Neural-network predictions for materials that may not exist (not calculations):

formula	symmetry	system	functional	remark	result
La2Co17	R-3m	-	ML-r²SCAN	-	ΔEf 0.0 eV/atom
a-In0.17Ge0.07Se0.76	-	-	ML-r²SCAN+rVV10	a learned potential made the glass	modulus of elasticity in tension 20 GPa
Ir2Cu3Ga2	I4mm, no. 107	(001) face	an ML model of the study of adsorption in HSE06+D4 (starting from r²SCAN's structures)	-	energy change on hydrogen adsorption using the HSE06 hybrid functional with Grimme's D4 dispersion -0.4 eV
Mg2HfO4	C2/m, no. 12	F at the O position, optimal growth conditions for forming the defect	ML-r²SCAN with HSE06 band edges	further charges may be stable	defect formation energy with EF halfway between the VBM and CBM -1.3 eV
Li3Mg2In3Sb12Au4	Pc, no. 7	-	ML-r²SCAN	-	ΔEf -0.3 eV/atom
GaAs1−xPx (x = 0.125)/In0.6875Al0.0625Ga0.25P heterojunction on a (001) GaAs substrate	-	-	ML-HSE06 + SOC	this method failed a lab check	valence band offset Ev(GaAs0.875P0.125) − Ev(In0.6875Al0.0625Ga0.25P) 0.4 eV
TcOI2	Immm	neutral I vacancy, I-rich	ML-r²SCAN	-	E_form 1.7 eV
Co4LaAs2	P4_2/mnm, no. 136	-	ML-r²SCAN	-	estimated E_gap 0.0 eV
crystalline CaMgN2 gate on a-Al2O3, interfacial oxygen 4.5 nm⁻²	-	-	ML-r²SCAN	a learned potential made the glass	work of separation W_sep without relaxation 3.1 J/m^2
CsNa2P11	I4cm, no. 108	-	ML-r²SCAN	-	optical permittivity ε_opt 5.1
GaP1−xSbx (x = 0.4375)/InxAl1−xP (x = 0.75) heterojunction on a (110) GaAs substrate	-	-	ML-HSE06 + SOC	this method failed a lab check	conduction band offset Ec(In0.75Al0.25P) − Ec(GaP0.5625Sb0.4375) -0.1 eV
BaCu4O5	C2/m	-	ML-r²SCAN	-	hole mass 1.5 mₑ
K2Ca2CeO6	R3, no. 146	-	ML-r²SCAN	-	conduction-band effective mass 45 mₑ
BaSnO3(100) (Pm-3m)/YCuS2(100) (Pnma) stack	-	-	ML-r²SCAN+rVV10 with HSE06 band edges	-	valence band offset Ev(BaSnO3) − Ev(YCuS2) -2.4 eV
Ta(110)–ZrSe2 monolayer interface	-	-	ML-r²SCAN+rVV10	-	ideal work of separation (unrelaxed) 2.3 J/m^2
Zr3Pd4Zn4	Immm, no. 71	-	ML-PBEsol	-	ΔEf -0.5 eV/atom
Ba3PbCl8	I4/mmm, no. 139	-	ML-r²SCAN+rVV10	-	conduction-band effective mass 1.1 mₑ
Sc24Ga15Ir2Os3Pd4	Immm, no. 71	-	ML-r²SCAN	-	bulk elastic modulus 108 GPa
largely disordered Y3Pb gate on a-ZrO2	-	-	ML-r²SCAN	a learned potential made the glass; this method failed a lab check	effective work function 3.5 eV
R-3 CaPdF6(01-12) on P63mc GaN(11-20)	-	-	ML-r²SCAN+rVV10 with HSE06 band edges	-	valence band offset Ev(CaPdF6) − Ev(GaN) -2.7 eV
a-Si0.12Sb0.04Te0.62Se0.22	-	-	ML-r²SCAN+D3	a learned potential made the glass	energy of formation (E_form) 0.0 eV/atom
non-crystalline silicon lanthanum oxide (La/(Si+La) = 0.07)	-	-	an ML model of a learned potential	-	mass per unit volume 2.4 g/cm^3
Mg6Se5O	C2/m	V on Mg's site, in the growth that favours it most	ML-r²SCAN with HSE06 band edges	further charges may be stable	defect formation energy with EF halfway between the VBM and CBM 0.4 eV
a-Ge0.31As0.06Te0.09Se0.54	-	-	ML-r²SCAN with HSE06's shift	a learned potential made the glass; this method failed a lab check	estimated band gap energy by the Tauc method 1.3 eV